Q: What does ML-r2SCAN+rVV10 give for (HfO₂)₀.₇₅(Y₂O₃)₀.₁₆₃(La₂O₃)₀.₀₈₈ glass (remark: a learned potential made the glass)?
A: The formation energy is -3.77 eV atom⁻¹.